crystal	functional	remark	φ_Bn [eV]
AlGaSb₂(001) with a Zr₃Au overlayer	ML-r²SCAN with HSE06 band edges	this method failed a lab check	0.38